We used a machine-learned model to estimate what the named method would give for every value below; these are not calculations or measurements. Some random noise has been added.

The interfacial work of separation (both surfaces relaxed, impurity retained by the one that binds it more strongly) that estimated r2SCAN assigns to the Cu(111)/RuO2(100) (rutile structure) junction incorporating B at 1/3 monolayer coverage (remark: not checked against measurements) is 1.2 J/m2.
With estimated HSE06, the pair binding energy (neutral charge states, negative if unbound) for the nearest-neighbour configuration of the Ru_i defect and the S_O substitutional defect in hexagonal La2O3 is 0.0 eV.
With estimated r2SCAN, the interfacial work of separation (both surfaces relaxed, impurity retained by the one that binds it more strongly) for an interface holding 5.0e14 C atoms per square centimetre between Sr(111) and anti-CdI2-type Ta2C(01-11) (remark: not checked against measurements) is 2.3 J/m2.
For the Ru_Ge substitutional defect as a nearest neighbour of the Zr-on-Ge substitution in SiGe (remark: all defects neutral), the defect-defect binding energy expected from estimated HSE06 is about 0.9 eV.
The estimated r2SCAN+rVV10 work of separation (relaxed separated slabs minus the joined interface, per unit area, with the impurity on its preferred side) for WO3(010) (monoclinic tungsten trioxide structure) covered first with 5.4 Ti atoms per square nanometre and then with Pt(111) (remark: this method failed a lab check: a work of adhesion's change between two substrates) is 1.98 J/m2.
For a system consisting of one Ru atom in an interstitial position trapped by a cluster of two P substituted next to a vacancy in Ge (remark: all defects neutral), the estimated HSE06 incremental interstitial binding energy is about 4.0 eV.
[estimated HSE06] The trapping energy (energy released when the neutral cluster binds one more neutral interstitial) for the complex formed when the S interstitial joins a monovacancy with four Ga substituted in its first shell in Ge is 6.0 eV.
